Estimates only: a machine-learned model predicted what each named method would give, and no value below is a calculation or measurement. Some random noise has been added.

The ML-r2SCAN value of the interface segregation energy for the N interstitial sitting between the La film and the Si(111) surface (remark: an idealized interface) is about -2.6 eV.
ML-r2SCAN puts the dopant segregation energy (best interface site relative to the semiconductor interior, negative if the interface is preferred) for one Nb atom in an interstitial position at the boundary between Si(110) and a film of TiPt3 (remark: an idealized interface) at -1.90 eV.
In the ML-r2SCAN description of Bi occupying one Si site at the interface of Hf on Si(110) (remark: an idealized interface), the solute segregation energy (energy with the dopant at its preferred interface site less that with it in the semiconductor) is about -1.5 eV.
With ML-r2SCAN, the solute segregation energy (energy with the dopant at its preferred interface site less that with it in the semiconductor) for the amorphous Ti0.8Si0.2O2/SiGe(001) interface with one Au atom in an interstitial position (remark: an idealized interface; a learned potential made the glass) is about -0.5 eV.
Going by ML-r2SCAN, the interface segregation energy (referenced to the dopant inside the semiconductor, negative if the best interface site attracts it) for GdSi2 on Si(001) with an interstitial Cr atom at the interface (remark: an idealized interface) should be -1.8 eV.
Question: For a single O interstitial where amorphous Y0.8Sr0.2O1.4 meets Si(001) (remark: an idealized interface; a learned potential made the glass), what is the segregation energy (dopant energy at the best interface site minus that inside the semiconductor) in ML-r2SCAN? Answer: -1.23 eV.
Here the best-site segregation energy (interface minus semiconductor interior) for the Ti interstitial where amorphous Hf0.7Al0.3O1.59N0.18 meets SiGe(001) (remark: an idealized interface; a learned potential made the glass) is given by ML-r2SCAN as about -0.78 eV.
This section concerns substitutional P at the interface of Si(110) with an overlayer of ScRh3 (relaxed from COD 2310176) (remark: an idealized interface), whose segregation energy (energy change on moving the dopant from inside the semiconductor to its most stable interface site) in ML-r2SCAN is -1.17 eV.
The ML-r2SCAN functional places the segregation energy (minimum dopant energy over interface sites minus its energy within the semiconductor) for a single B atom replacing Si at the Si(111) face beneath a layer of NbPt2 (remark: an idealized interface) at about -0.3 eV.
Property: best-site segregation energy; system: one C atom in an interstitial position at the interface of Ge(001) with an overlayer of La (remark: an idealized interface); ML-r2SCAN value: -4.21 eV.
With the ML-r2SCAN functional, the best-site segregation energy for one Cl atom in an interstitial position at the interface of SiGe(001) with an overlayer of amorphous HfO1.22N0.52 (remark: an idealized interface; a learned potential made the glass) works out to -0.9 eV.
With ML-r2SCAN, the dopant segregation energy for an extra S atom between lattice sites at the Si(110) face beneath a layer of Y (remark: an idealized interface) is -4.3 eV.
Turning to the Cr_i defect sitting between the Hf2Ni film and the Si(001) surface (remark: an idealized interface), the ML-r2SCAN bulk-to-interface transfer energy (dopant energy at the best interface site minus that in the semiconductor) amounts to -2.9 eV.
